Note: every value here is a machine-learned estimate of the named method's result; none was calculated or measured. Some random noise has been added.

Based on surrogate r2SCAN+rVV10, the work of adhesion (energy per area to part the interface into relaxed surfaces, leaving the impurity where the energy is lower) for a film of Pd(001) on C-ended tungsten carbide-type WC(0001) with 3.4 O atoms per square nanometre at the interface (remark: this method has passed no lab check, and failed one on pairs that react) is estimated at 2.8 J/m².
The predicted relaxed interfacial work of separation for a film of Ag(111) on orthorhombic perovskite-type LaGaO3(010) with F at 1/2 monolayer coverage at the interface (remark: this method failed a lab check: a work of adhesion's change between two substrates), using surrogate r2SCAN+rVV10, is 2.1 J/m2.
If surrogate r2SCAN+rVV10 is used for X1 oxyorthosilicate-type La2SiO5(100) coated with Sb(0001), with an amount of Si equivalent to 0.83 ML at the boundary (remark: this method failed a lab check: a work of adhesion's change between two substrates), the resulting interfacial work of separation is 0.76 J/m2.
Surrogate r2SCAN+rVV10 predicts the work of separation (relaxed, with the impurity staying on whichever surface gives the lower energy) for the Pd(001)-on-baddeleyite-type ZrO2(-111) interface carrying H at 0.42 monolayer coverage (remark: this method failed a lab check: a work of adhesion's change between two substrates) to be 1.07 J/m2.
For the relaxed work of separation for NbB(010) (CrB structure) coated with Al3Sc(111), with 4.8 atoms of F per square nanometre at the boundary (remark: not checked against measurements), the surrogate r2SCAN value is 1.95 J/m².
Entry for the CuAu(101)/rock salt-type NaF(001) stack with N at an areal density of 5.6 nm^-2 between the layers (remark: not checked against measurements): surrogate r2SCAN impurity-modified work of separation = about 0.1 J/m2.
The predicted relaxed interfacial work of separation for a film of Ca(001) on β-gallia-type Ga2O3(100) with an amount of Mg equivalent to 2.00 ML at the interface (remark: this method failed a lab check: a work of adhesion's change between two substrates), using surrogate r2SCAN+rVV10, is 1.3 J/m².
Density functional theory with surrogate r2SCAN+rVV10 puts the interfacial work of separation (both surfaces relaxed, impurity retained by the one that binds it more strongly) for the In(101)-on-Ta-ended aluminium diboride-type TaB2(0001) interface carrying O at a coverage of 0.38 ML (remark: this method has passed no lab check, and failed one on pairs that react) at about 2.1 J/m2.
Based on surrogate r2SCAN, the relaxed adhesion energy (work per area to split the interface, minimized over which surface keeps the impurity) for an overlayer of Pt(111) on ZrO2(210) (polar orthorhombic hafnia structure) with 8.6 atoms of O per square nanometre at the buried interface (remark: not checked against measurements) is estimated at about 0.6 J/m2.
Evaluating the work of separation for Zn(0001) bonded to V-ended V3Si(111) (A15 structure) with B at an areal density of 6.6 nm^-2 in between (remark: this method has passed no lab check, and failed one on pairs that react) with surrogate r2SCAN+rVV10 gives 2.7 J/m².
We report the surrogate r2SCAN relaxed separation energy per unit area for W2C(101) (ζ-Fe2N structure) coated with Tl(0001), with Ti at 11.8 atoms per nm² at the boundary (remark: not checked against measurements) as 2.0 J/m2.
